{"formula": "largely disordered LaRu electrode on a-Al2O3", "xc": "ML-r2SCAN", "remark": "a learned potential made the glass; this method failed a lab check", "effective work function (EWF) [eV]": 3.2}